{"compound": "Al0.44La0.3Si0.26O1.63 glass", "method": "ML-HSE06", "remark": "a learned potential made the glass", "predicted gap with tail states [eV]": 5.5}
{"compound": "WTiZnO6", "space_group": "P-31c", "method": "ML-r2SCAN", "hole mass [m_e]": 1.9}
{"compound": "ZrPd3/SiGe(001) interface", "method": "ML-r2SCAN with HSE06 band edges", "remark": "this method failed a lab check", "electron barrier [eV]": 0.7}
{"compound": "PtNi6Cu8Ga3Eu", "space_group": "P-3m1", "method": "ML-PBEsol", "phonon-limited resistivity at 300 K [μΩ cm]": 12}